Crystal	Symmetry	Theory	ε_2^inter(5 eV)
MnGe	P6/mmm	ML-DFT-r2SCAN	12.6